Estimated by a model fitted to DFT

orthorhombic nickel monosilicide (001)/tetragonal Nb5Te4 (100)
functional: surrogate r2SCAN+rVV10
W_sep: 0.9 J/m^2

CrB-type nickel monoboride (010)/rhombohedral germanium telluride (11-20)
functional: surrogate r2SCAN+rVV10
remark: this method failed a lab check: work of separation
W_sep: 1.33 J/m^2

hexagonal tungsten carbide (10-10)/rhombohedral RbLuS2 (0001)
functional: surrogate r2SCAN+rVV10
remark: this method failed a lab check: work of separation
W_sep: 0.49 J/m^2

face-centered cubic aluminum (100)/cubic xenon (100)
functional: surrogate r2SCAN+rVV10
remark: this method failed a lab check: work of separation
W_sep: 0.17 J/m^2

Pm-3m Ni3Si(111) on F-43m AlSb(111)A
functional: surrogate r2SCAN+rVV10
remark: this method failed a lab check: work of separation
W_sep: 2.07 J/m^2

P63/mcm Hf5Si3(0001) on P63/m LaBr3(10-10)
functional: surrogate r2SCAN+rVV10
remark: this method failed a lab check: work of separation
W_sep: 1 J/m^2

Pm-3m TmTl(110) on Ama2 Sr2SnS4(100)
functional: surrogate r2SCAN+rVV10
remark: this method failed a lab check: work of separation
W_sep: 1.48 J/m^2

platinum (001)/sodium tantalate (001)
functional: surrogate r2SCAN+rVV10
remark: this method failed a lab check: a work of adhesion's change between two substrates
W_sep: 1.14 J/m^2

face-centered cubic aluminum (100)/cubic Sc4C3 (110)
functional: surrogate r2SCAN+rVV10
remark: this method failed a lab check: work of separation
W_sep: 2.12 J/m^2

tetragonal Ti3Ge (101)/monoclinic Ta6S (001)
functional: surrogate r2SCAN+rVV10
W_sep: 4.68 J/m^2

monoclinic tantalum diantimonide (001)/antifluorite potassium sulfide (111)
functional: surrogate r2SCAN+rVV10
remark: this method failed a lab check: work of separation
W_sep: 0.42 J/m^2

cubic scandium nitride (100)/stannite-type Cu2CdGeTe4 (001)
functional: surrogate r2SCAN+rVV10
W_sep: 0.94 J/m^2